1. Y₃AsSe₃ (R3c): ML-r2SCAN E_form -2.06 eV/atom
2. amorphous 88.3SiO₂-11.7Y₂O₃ (mol%): ML-r2SCAN+rVV10 (remark: a learned potential made the glass) elastic modulus 72 GPa
3. orthorhombic Ba₂PdF₆(100)/cubic GaP(100) interface: ML-r2SCAN+rVV10 with HSE06 band edges valence band offset Ev(Ba₂PdF₆) − Ev(GaP) -2.82 eV
4. Hf₂Al₃In₂Mo₄C (R3), (011̄5) slab: an ML model of the study of adsorption in HSE06+D4 (starting from r2SCAN's structures) adsorption energy ΔE_F calculated with HSE06+D4 -2.26 eV
5. bilayer of LuSe₃: ML-r2SCAN+rVV10 (remark: this method failed a lab check) energy per unit area required to separate the layers 0.385 J/m^2
6. Si₂GeP (C2/c): ML-r2SCAN direction-averaged phonon thermal conductivity of the isotopically pure crystal at 300 K from the Boltzmann transport equation with r2SCAN 36 W/m-K
7. junction between GaSb and AlSb₀.₃₇₅P₀.₆₂₅, strained to AlAs₀.₅P₀.₅ (001): ML-HSE06 + spin-orbit coupling (remark: this method failed a lab check) valence band offset Ev(GaSb) − Ev(AlP₀.₆₂₅Sb₀.₃₇₅) 1.20 eV
8. SrZnTi₂Ge₂O₁₀ (P2₁), at 300 K: ML-r2SCAN isotopically pure κph 3.22 W/m-K
9. monoclinic Ga₂O₃(100) on top of cubic PrCd(111): ML-r2SCAN+rVV10 (remark: this method failed a lab check) work per unit area to separate the interface into two free surfaces 1.74 J/m^2
10. HfMg₂ZrAlGaSe₉ (Pmma): ML-r2SCAN+rVV10 predicted electronic band gap 0.54 eV
11. amorphous 83TiO₂-17HfO₂ (mol%): ML-r2SCAN (remark: a learned potential made the glass) low-frequency dielectric constant 29.1
12. cubic ScNiSb(110)/tetragonal Si₃Ge(112) [diamond structure (110)] interface: ML-r2SCAN+rVV10 with HSE06 band edges valence band offset Ev(ScNiSb) − Ev(Si₃Ge) 0.25 eV
13. amorphous Fe₅₄B₃₃Co₁₃: ML-r2SCAN (remark: a learned potential made the glass; the modulus is about 15% above a fully relaxed glass's) elastic modulus 210 GPa
14. Ti₆Ge₃MoN (I4/m), (1 0 1) slab: ML-PBEsol specific surface energy 2.13 J/m^2
15. AgGaP₂Se₆ (P3̄1c), substitutional Pd on the Se site (PdSe): ML-HSE06 (remark: further charges may be stable) (1-/0) acceptor level above the valence band 0.97 eV
16. GdSiSe₃F (P6̄2c): ML-r2SCAN total (electronic + ionic) dielectric constant 11.3